Machine-learning estimates, not calculations

Crystal  Space group  System  Theory  Remark  Result
bixbyite In2O3  -  Si occupying one In site paired with an interstitial Na atom at nearest-neighbour distance  ML-estimated HSE06  -  Fermi-level-dependent binding energy at the host's own trapped hole's level 0.08 eV
zinc-blende CdTe  -  complex of As in place of one Te atom and a W atom occupying a Cd site  ML-predicted HSE06  -  binding energy (positive if they attract) (As_Te(-1) + W_Cd(+1) → As_Te–W_Cd(0)) 0.59 eV
β-Ga2O3  -  interstitial H next to interstitial Li  ML-predicted HSE06  shallow levels aren't counted  energy of the +2/0 transition above the valence band top 4.06 eV
Si-I  -  single Sn atom replacing Si immediately neighbouring Fe at an interstitial site  ML-predicted HSE06  -  binding energy associated with Sn_Si(0) + Fe_i(0) → Sn_Si–Fe_i(0) -0.01 eV
Cu2O  Pn-3m  C substituting for Cu and Al substituting for Cu on neighbouring sites  surrogate HSE06  -  binding energy for E_F pinned at the valence band's top -0.77 eV
4H-SiC  -  O interstitial beside interstitial Na  ML-HSE06  -  neutral binding energy 0.73 eV
α-GaN  -  one Ni atom in place of a host Ga atom directly beside substitutional Re on the Ga site  ML-HSE06  -  binding energy evaluated at the valence band's top -0.06 eV
2H-WSe2  P63/mmc  complex of beryllium at a tungsten site and a potassium atom at an interstitial site  ML-predicted HSE06  -  complex binding energy for total charge +1 0.56 eV